{"formula": "Bi1 Ir2 Te3(001)", "sg": "P2_1", "xc": "ML-DFT (r2SCAN)", "adsorption energy of H by r2SCAN [eV]": -0.5}
{"formula": "η-Mo3Co3N(110)", "xc": "ML-DFT (r2SCAN)", "adsorption energy of H by r2SCAN [eV]": -0.9}
{"formula": "Ag5 Ir1(20-1)", "sg": "Cmmm", "xc": "ML-RPBE", "adsorption energy of N by RPBE [eV]": 1.1}
{"formula": "Pd1 Sc4 Zn3(104)", "sg": "P4/mmm", "xc": "ML-RPBE", "adsorption energy of OH by RPBE [eV]": -2.1}
{"formula": "ordered PtGa0.25Al0.75(001)", "sg": "Pmmm", "xc": "ML-RPBE", "adsorption energy of H by RPBE [eV]": -0.1}
{"formula": "In1 Mn2 Tc3(001)", "sg": "P4/mmm", "xc": "ML-DFT (r2SCAN)", "adsorption energy of H2O by r2SCAN [eV]": -0.3}
{"formula": "Ag5 Au3 Mn9 V12(11-1)", "sg": "C2", "xc": "ML-BEEF-vdW, on RPBE's structures", "adsorption energy of Cl by BEEF-vdW [eV]": -2.1}
{"formula": "B1 Co3 Rh1 Y1(21-30)", "sg": "P6/mmm", "xc": "ML-RPBE", "adsorption energy of H by RPBE [eV]": -0.7}
{"formula": "Ga5 Nb1 Ni1 V1(118)", "sg": "I4/mmm", "xc": "ML-DFT (r2SCAN)", "adsorption energy of O by r2SCAN [eV]": -1.2}
{"formula": "Cu3Te2", "sg": "Cmcm", "case": "(110) surface", "xc": "ML-DFT (r2SCAN)", "adsorption energy of F by r2SCAN [eV]": 0.4}
{"formula": "K4V2O5S2", "sg": "C2/m", "case": "(010) surface", "xc": "ML-RPBE", "adsorption energy of N by RPBE [eV]": 2.1}
{"formula": "La2Ag3Zn2", "sg": "Cmcm", "case": "(001) surface", "xc": "ML-DFT (r2SCAN)", "adsorption energy of H by r2SCAN [eV]": -0.6}